Estimates, from a fitted model

# ML-estimated band gap E_g [eV]; ML-estimated bulk modulus [GPa]
Ca2TiO4 (Fd-3m): 4.13 130
YHS: 2.66 90
Nd1.07La0.93Zr2O7: 4.85 160
Cs3Hf2Sb5O18: 3.82 90
F6HfNa2: 9.58 44
CaGaO2: 3.87 100
AlFe2Se4: 0.57 39
InHg4As1.2Br4.8: 2.24 22
KSc(SO3)2 (Pnma): 5.66 34
RbSeF5: 5.76 13
Sr0.5Bi2.1825Ga0.0675Ag0.25Te4: 0.27 37
Bi0.08Sb1.92Te3: 0.23 37
Hg0.41Cd0.59Te: 0.54 40
RbEuZrS4: 1.49 40
InTeMg: 1.36 31
Tl2GePbSe4: 1.25 25
Cu6AsS5Cl: 1.55 67
TeBiSbS2: 0.42 40
Sr3S3O8F: 5.44 55
K0.8Cs0.2InSn2S6: 2.26 25
CsPrBeSe3: 2.70 26
ErV2YO8: 3.64 130
Rb2As: 0.48 18
V0.2Ti0.8TlS2: 0.85 39